Neural-network predictions for materials that may not exist.

ML-r²SCAN predicts that vanadium monophosphide (VP) [P63/mmc] has a resistivity times mean free path along worst axis of 30.2 ×10⁻¹⁶ Ω m². ML-r²SCAN gives Ba3Al11Co10 [P63/mmc] a resistivity times mean free path along worst axis of 54 ×10⁻¹⁶ Ω m². ML-r²SCAN gives CuIrTa [Imm2] a resistivity times mean free path along worst axis of 29.7 ×10⁻¹⁶ Ω m². ML-r²SCAN gives RhPr3Si3 [Imm2] a resistivity times mean free path along worst axis of 49.5 ×10⁻¹⁶ Ω m².